{"formula": "CuSnO2", "sg": "Pmna, No. 53", "xc": "ML-r2SCAN and HSE06", "band center of the strongest IR absorption [cm-1]": 462}
{"formula": "LiLaS2", "sg": "R-3m", "xc": "ML-DFT (r2SCAN)", "band center of the strongest IR absorption [cm-1]": 164}
{"formula": "YInSe3", "sg": "Ama2, No. 40", "xc": "ML-r2SCAN+rVV10 and r2SCAN", "band center of the strongest IR absorption [cm-1]": 167}
{"formula": "Na2BeSnSe4", "sg": "I-4, No. 82", "xc": "ML-r2SCAN+rVV10 and r2SCAN", "band center of the strongest IR absorption [cm-1]": 435}